## rhombohedral Al1 H6 Y1 [R3̄m, no. 166]
ML-r2SCAN results
me*: 0.4 m_0

## InZrSbO6 [P321]
ML-r2SCAN+rVV10 results
me*: 0.4 m_0

## trigonal Bi2 Mn1 S6 [P321, no. 150]
ML-r2SCAN results
me*: 1.4 m_0

## orthorhombic Ca1 Cr1 F6 In2 [Pmmn, no. 59]
ML-r2SCAN+U results
me*: 0.7 m_0

## trigonal ordered Mg₀.₅Zn₀.₅CN₂ [P3, no. 143]
ML-r2SCAN+rVV10 results
me*: 0.9 m_0

## trigonal Co1 Cu1 F6 Ga1 [P3̄1c, no. 163]
ML-r2SCAN+U results
me*: 0.5 m_0

## trigonal C6 Cl5 O1 Tl1 [P3₁12, no. 151]
ML-r2SCAN+rVV10 results
me*: 1.9 m_0

## Ca7VMo8O32 [P1]
ML-r2SCAN results
me*: 8 m_0

## BaTbCo2WO9 [Pm]
ML-r2SCAN+U results
me*: 2.4 m_0

## monoclinic Cl6 Ge1 Pb1 Tl2 [C2/m, no. 12]
ML-r2SCAN+rVV10 results
me*: 0.4 m_0

## monoclinic At8 Cd1 Mn2 Sn1 [P2/m, no. 10]
ML-r2SCAN+U+rVV10 results
me*: 0.5 m_0

## monoclinic Cu1 O4 Ta1 [P2/c, no. 13]
ML-r2SCAN results
me*: 1.8 m_0

## orthorhombic As1 Sb1 Te3 [Pnma, no. 62]
ML-r2SCAN+rVV10 results
me*: 0.20 m_0

## monoclinic Ho9 Nb3 O24 Pd1 Sr1 [C2/c, no. 15]
ML-r2SCAN results
me*: 9 m_0

## monoclinic F1 Li4 Nb1 O4 [Cc, no. 9]
ML-r2SCAN results
me*: 2.3 m_0

## monoclinic ordered KNaSiS₃ [C2/m, no. 12]
ML-r2SCAN+rVV10 results
me*: 0.9 m_0

## Y3Bi5O12 [I-43m]
ML-r2SCAN results
me*: 2.6 m_0

## orthorhombic ordered Cd₀.₅Zn₀.₅S [Pna2₁, no. 33]
ML-r2SCAN results
me*: 0.19 m_0

## triclinic Bi2 Lu4 Mg1 O14 Pb1 [P1̄, no. 2]
ML-r2SCAN results
me*: 0.5 m_0

## monoclinic Cu7 O19 Sc8 [C2/c, no. 15]
ML-r2SCAN results
me*: 10 m_0

## rhombohedral B2 Ba1 K1 O6 Y1 [R3m, no. 160]
ML-r2SCAN results
me*: 0.6 m_0

## V2Zn2TeRuO9 [P64]
ML-r2SCAN+U results
me*: 9 m_0

## monoclinic Ba6 Cl3 P1 Sb2 [C2/m, no. 12]
ML-r2SCAN+rVV10 results
me*: 0.5 m_0

## triclinic Be1 Li2 O3 S1 Si1 [P1, no. 1]
ML-r2SCAN+rVV10 results
me*: 0.6 m_0

## Ge14H16N6NiO4S2 [P-1]
ML-r2SCAN+rVV10 results
me*: 2.8 m_0

## trigonal Dy1 Hf1 I1 N2 [P3m1, no. 156]
ML-r2SCAN results
me*: 0.6 m_0

## orthorhombic Bi1 C4 P4 Rb1 S4 [P2₁2₁2, no. 18]
ML-r2SCAN results
me*: 1.2 m_0

## orthorhombic Br1 O8 Se2 Tb3 [Pnma, no. 62]
ML-r2SCAN results
me*: 2.6 m_0

## orthorhombic Br5 Cs2 I1 V1 [Imm2, no. 44]
ML-r2SCAN+U+rVV10 results
me*: 2.2 m_0

## hexagonal O8 Si1 Sn6 [P6₃mc, no. 186]
ML-r2SCAN results
me*: 0.6 m_0

## tetragonal In1 Li1 Mg6 O8 [P4/mmm, no. 123]
ML-r2SCAN results
me*: 0.4 m_0

## triclinic Ca12 S1 Sb6 Si1 Te3 [P1̄, no. 2]
ML-r2SCAN+rVV10 results
me*: 0.6 m_0